At the ML-r²SCAN+rVV10 level, a film of Pnnm Zr2Se(010) on I-43d Bi4Si3O12(100) (remark: this method failed a lab check) shows a work of separation (WoS) of 2.7 J m-2.

At the ML-r²SCAN+rVV10 level, Cmcm Hf3AlN(001) on Fd-3m ZnCr2O4(111) (remark: this method failed a lab check) shows a work of separation (WoS) of 3.1 J m-2.